* a-Mg0.15Si0.12Te0.61Se0.12: ML-r2SCAN+rVV10 (remark: a learned potential made the glass) energy of formation ΔEf -0.25 eV/atom
* film of R-3m Sb(0001) on P2_1/c ZrO2(110): ML-r2SCAN+rVV10 (remark: this method failed a lab check) work of separation 0.45 J/m²
* ordered Cd0.75Hg0.25Si0.75Ge0.25HCl [#156]: ML-DFT-r2SCAN shear modulus 9.3 GPa
* F-terminated diamond(111) with a Ru overlayer: ML-DFT-r2SCAN specific interfacial energy -2.40 J/m²
* Zn0.375Cd0.625Se/Cd0.3125Mg0.6875S0.875Te0.125 heterojunction (substrate: InP(110)): ML-HSE06+SOC (remark: this method failed a lab check) conduction band step from the first layer to the second layer 0.57 eV
* Ba2HfOS3 [Immm], O migration by the interstitial mechanism, charge: -2, path: the easiest: ML-r2SCAN on a learned potential's paths activation energy for migration 0.67 eV
* diamond-type C(111) covered by Sb(0001): ML-r2SCAN+rVV10 (remark: this method failed a lab check) work of separation 0.29 J/m²
* PdPt2Se4 [#227]: ML-DFT-r2SCAN formation energy from the elements -0.40 eV/atom